monolayer PtTe2 on RuAl(110) by ML-r2SCAN+rVV10 with HSE06 band edges (remark: this method failed a lab check) => Schottky barrier Φ_n 1.0 eV
single-layer PbI₂ contacted by ZrN(100) by ML-r2SCAN+rVV10 with HSE06 band edges (remark: this method failed a lab check) => Schottky barrier Φ_n 0.5 eV
single-layer Sb₂Te₃ contacted by Pb(111) by ML-r2SCAN+rVV10 with HSE06 band edges (remark: this method failed a lab check) => Schottky barrier Φ_n -0.3 eV
single-layer Bi₂Se₃ contacted by Pd(111) by ML-r2SCAN+rVV10 with HSE06 band edges (remark: this method failed a lab check) => Schottky barrier Φ_n -0.5 eV
single-layer InSe contacted by Mo(111) by ML-r2SCAN+rVV10 with HSE06 band edges (remark: this method failed a lab check) => Schottky barrier Φ_n 1.0 eV
single-layer MoSSe (Se side down) contacted by TaN(100) by ML-r2SCAN+rVV10 with HSE06 band edges (remark: this method failed a lab check) => Schottky barrier Φ_n 0.5 eV
single-layer arsenene contacted by Ag(111) by ML-r2SCAN+rVV10 with HSE06 band edges (remark: this method failed a lab check) => Schottky barrier Φ_n 0.5 eV
single-layer ZrS₃ contacted by Fe(110) by ML-r2SCAN+rVV10 with HSE06 band edges (remark: this method failed a lab check) => Schottky barrier Φ_n 0.1 eV
single-layer GaS contacted by Ag(111) by ML-r2SCAN+rVV10 with HSE06 band edges (remark: this method failed a lab check) => Schottky barrier Φ_n 0.5 eV
single-layer BiOBr contacted by Cu(110) by ML-r2SCAN+rVV10 with HSE06 band edges (remark: this method failed a lab check) => Schottky barrier Φ_n -0.6 eV
single-layer WSi₂N₄ contacted by PdTe₂ by ML-r2SCAN+rVV10 with HSE06 band edges (remark: this method failed a lab check) => Schottky barrier Φ_n 1.7 eV
single-layer PbI₂ contacted by Cu(100) by ML-r2SCAN+rVV10 with HSE06 band edges (remark: this method failed a lab check) => Schottky barrier Φ_n -0.2 eV
single-layer ZrS₃ contacted by AuAl₂(111) by ML-r2SCAN+rVV10 with HSE06 band edges (remark: this method failed a lab check) => Schottky barrier Φ_n 0.2 eV
single-layer WSi₂N₄ contacted by Pb(111) by ML-r2SCAN+rVV10 with HSE06 band edges (remark: this method failed a lab check) => Schottky barrier Φ_n 0.6 eV
single-layer InSe contacted by Zr(101̄0) by ML-r2SCAN+rVV10 with HSE06 band edges (remark: this method failed a lab check) => Schottky barrier Φ_n 1.0 eV
single-layer HfS₂ contacted by Ni(111) by ML-r2SCAN+rVV10 with HSE06 band edges (remark: this method failed a lab check) => Schottky barrier Φ_n 0.4 eV
single-layer HfSe₂ contacted by Zr(0001) by ML-r2SCAN+rVV10 with HSE06 band edges (remark: this method failed a lab check) => Schottky barrier Φ_n 0.2 eV
single-layer PtTe₂ contacted by AuIn₂(111) by ML-r2SCAN+rVV10 with HSE06 band edges (remark: this method failed a lab check) => Schottky barrier Φ_n 0.7 eV
single-layer ZrSe₃ contacted by Nb₂CS₂ by ML-r2SCAN+rVV10 with HSE06 band edges (remark: this method failed a lab check) => Schottky barrier Φ_n 0.9 eV
single-layer α-In₂Se₃ (tetrahedral In down) contacted by Cd(101̄0) by ML-r2SCAN+rVV10 with HSE06 band edges (remark: this method failed a lab check) => Schottky barrier Φ_n 0.2 eV
single-layer GaSe contacted by Td-WTe₂ by ML-r2SCAN+rVV10 with HSE06 band edges (remark: this method failed a lab check) => Schottky barrier Φ_n 1.3 eV
single-layer HfSe₂ contacted by Ni(111) by ML-r2SCAN+rVV10 with HSE06 band edges (remark: this method failed a lab check) => Schottky barrier Φ_n 0.2 eV
single-layer SnS contacted by NbS₂ by ML-r2SCAN+rVV10 with HSE06 band edges (remark: this method failed a lab check) => Schottky barrier Φ_n 1.9 eV
monolayer α-In2Se3 (tetrahedral In down) on Al(110) by ML-r2SCAN+rVV10 with HSE06 band edges (remark: this method failed a lab check) => Schottky barrier Φ_n 0.2 eV
single-layer SnSe₂ contacted by PdTe₂ by ML-r2SCAN+rVV10 with HSE06 band edges (remark: this method failed a lab check) => Schottky barrier Φ_n 0.2 eV
single-layer α-In₂Se₃ (tetrahedral In down) contacted by TiN(100) by ML-r2SCAN+rVV10 with HSE06 band edges (remark: this method failed a lab check) => Schottky barrier Φ_n -0.1 eV
single-layer MoTe₂ contacted by NiTe₂ by ML-r2SCAN+rVV10 with HSE06 band edges (remark: this method failed a lab check) => Schottky barrier Φ_n 0.7 eV
single-layer PtTe₂ contacted by ZrSiS by ML-r2SCAN+rVV10 with HSE06 band edges (remark: this method failed a lab check) => Schottky barrier Φ_n 0.8 eV
single-layer BiOI contacted by VTe₂ by ML-r2SCAN+rVV10 with HSE06 band edges (remark: this method failed a lab check) => Schottky barrier Φ_n 0.0 eV
single-layer SnSe contacted by Co(101̄0) by ML-r2SCAN+rVV10 with HSE06 band edges (remark: this method failed a lab check) => Schottky barrier Φ_n 0.5 eV
single-layer Sb₂Te₃ contacted by ZrSiTe by ML-r2SCAN+rVV10 with HSE06 band edges (remark: this method failed a lab check) => Schottky barrier Φ_n 0.4 eV